These calculated values have been blurred a little, so none is exact

m-hafnium oxide, interstitial N atom neighboring S on the O site (Nᵢ–S(O)) | approximate HSE06 (remark: S_O–N_i(+5) can rearrange into a lower defect; S_O–N_i(+5) may not be converged; S_O–N_i(+3) can rearrange into a lower defect; S_O–N_i can rearrange into a lower defect; a level of S_O–N_i may be missing) | transition level above valence band (+5/+3) 2.02 eV
α-Al2O3 (space group R-3c), Mg on Al's site next to Ti on Al's site | approximate HSE06 | transition level above valence band (0/-1) 4.46 eV
3C-silicon carbide, B on the C site neighboring B on the C site (B(C)–B(C)) | approximate HSE06 | transition level above valence band (+1/0) -0.61 eV
monoclinic HZO (space group Pc, No. 7), W on the Hf site neighboring Al on the Hf site (W(Hf)–Al(Hf)), an ordered alloy | approximate HSE06 | transition level above valence band (+1/0) 3.27 eV